Estimated by a model fitted to DFT

- Si-I, Ag on Si's site next to N on Si's site: ML-estimated HSE06 (remark: shallow levels aren't counted) +1/0 level below the conduction band minimum 0.95 eV
- monoclinic ZrO2, vacant O site next to interstitial Cu: ML-predicted HSE06 (remark: shallow levels aren't counted) charge transition level (+4/+3) below the conduction band minimum 3.55 eV
- alpha-Al2O3 (R-3c), one Mn atom in an interstitial position directly beside the F_O substitutional defect: ML-predicted HSE06 (remark: shallow levels aren't counted) E_C − ε(+5/+4) 7.7 eV
- β-Ga2O3 (C2/m), substitutional Ti on the Ga sublattice paired with a H atom at an interstitial site: ML-estimated HSE06 (remark: shallow levels aren't counted) transition level below conduction band (+2/+1) 1.06 eV